These calculated values have been blurred a little, so none is exact.

The predicted electron barrier from the lower sheet into the upper for a vertical HfSe2/MoSe2 heterostructure of monolayers, using approximate r2SCAN+rVV10 with HSE06 band edges, is about -0.48 eV.
In the approximate r2SCAN+rVV10 with HSE06 band edges description of a vertical BN/Bi2Te2S heterostructure of monolayers, the electron barrier from the lower sheet into the upper is about 4.0 eV.
Here the electron barrier from the lower sheet into the upper for ZrSe3 on GaS is given by approximate r2SCAN+rVV10 with HSE06 band edges as about -0.97 eV.
Approximate r2SCAN+rVV10 with HSE06 band edges puts the electron barrier from the lower sheet into the upper for a vertical WTe2/PtTeSe heterostructure of monolayers at 0.46 eV.
Within approximate r2SCAN+rVV10 with HSE06 band edges, the electron barrier from the lower sheet into the upper for a vertical MoO3/Bi2Te2Se heterostructure of monolayers (remark: unreliable, as it has next to no gap) comes to about -0.07 eV.
